Learned estimates of DFT results for known or invented materials:

- rhombohedral CaBi2AsO6 in R3: ML-r2SCAN+U electron effective mass m* 1.81 m0
- monoclinic GdCu3(OH)6Br3 in C2/c: ML-r2SCAN electron effective mass m* 19.8 m0
- rhombohedral Ca3Sn4Se7 in R3: ML-r2SCAN+rVV10, without spin-orbit coupling, over all directions electron effective mass m* 0.39 m0
- monoclinic Zn6Ag2Os2Pt3O18 in C2/m: ML-r2SCAN electron effective mass m* 3.2 m0
- hexagonal Sc(SeO3)Cl in P6_322: ML-r2SCAN+rVV10 electron effective mass m* 2.61 m0
- triclinic Sc(OH)Te2·5H2O in P-1: ML-r2SCAN+rVV10 electron effective mass m* 1.55 m0
- monoclinic NeCs7Ge7At21 in Cc: ML-r2SCAN+rVV10 electron effective mass m* 0.37 m0
- In2PaBr6 in P21/c: ML-r2SCAN+rVV10 electron effective mass m* 19.3 m0
- monoclinic BaSnF4 in C2/c: ML-r2SCAN electron effective mass m* 0.86 m0
- Ba8PbNi7F32 in P1: ML-r2SCAN+U electron effective mass m* 21.6 m0
- monoclinic Cs2UTe4 in C2/c: ML-r2SCAN electron effective mass m* 4.6 m0
- rhombohedral SrCdPBr in R-3m: ML-r2SCAN+rVV10 electron effective mass m* 0.231 m0